Surrogate-model predictions

Calculations on orthorhombic YCrO3(100) covered by cubic Bi2Ir2O7(110) with surrogate r²SCAN+rVV10 (remark: this method failed a lab check: work of separation) yield a W_sep of 1.68 J/m^2.
With surrogate r²SCAN+rVV10, we obtain for tetragonal TaP(001) covered by tetragonal In(001) a W_sep of 3.28 J/m^2.
With surrogate r²SCAN+rVV10, we obtain for cubic GaAs(110) covered by cubic MgPd(110) (remark: this method failed a lab check: work of separation) a W_sep of 1.59 J/m^2.
Calculations on P63/mmc Hf2S(0001) on P-3m1 CaMg2N2(0001) with surrogate r²SCAN+rVV10 (remark: this method failed a lab check: work of separation) yield a W_sep of 2.16 J/m^2.
Calculations on cubic RbCl(100) covered by orthorhombic Y3TaO7(010) with surrogate r²SCAN+rVV10 yield a W_sep of 0.59 J/m^2.
With surrogate r²SCAN+rVV10, we obtain for P63/mmc C(0001) on P4/nmm PbBrF(001) (remark: this method failed a lab check: work of separation) a W_sep of 0.24 J/m^2.
Calculations on trigonal CaMg2Sb2(0001) covered by cubic TbHg(111) with surrogate r²SCAN+rVV10 (remark: this method failed a lab check: work of separation) yield a W_sep of 1.31 J/m^2.
Calculations on orthorhombic AlTaO4(001) covered by hexagonal SrAgP(10-12) with surrogate r²SCAN+rVV10 yield a W_sep of 1.2 J/m^2.
Calculations on tetragonal Rb2HgO2(001) covered by tetragonal Ba2ZrO4(110) with surrogate r²SCAN+rVV10 yield a W_sep of 0.31 J/m^2.
Calculations on Hf(0001) on Li3PO4(010) (lithiophosphate structure) with surrogate r²SCAN+rVV10 (remark: this method failed a lab check: a work of adhesion's change between two substrates) yield a W_sep of 0.84 J/m^2.
Calculations on hexagonal V2GaC(10-10) covered by tetragonal SrGa4(103) with surrogate r²SCAN+rVV10 yield a W_sep of 1.5 J/m^2.
With surrogate r²SCAN+rVV10, we obtain for orthorhombic Ge2ON2(100) covered by hexagonal Hf5Al3N(10-10) (remark: this method failed a lab check: work of separation) a W_sep of 3.45 J/m^2.
With surrogate r²SCAN+rVV10, we obtain for Fm-3m DyH2(111) on Fm-3m Rb2PbCl6(111) (remark: this method failed a lab check: work of separation) a W_sep of 2.02 J/m^2.
With surrogate r²SCAN+rVV10, we obtain for orthorhombic Ca2SnO4(010) covered by hexagonal Os(10-10) (remark: this method failed a lab check: work of separation) a W_sep of 2.17 J/m^2.
With surrogate r²SCAN+rVV10, we obtain for monoclinic ZrO2(110) covered by cubic LaZn(111) (remark: this method failed a lab check: work of separation) a W_sep of 1.55 J/m^2.
Calculations on cubic Rb2SnCl6(100) covered by cubic Pt(111) with surrogate r²SCAN+rVV10 (remark: this method failed a lab check: work of separation) yield a W_sep of 0.39 J/m^2.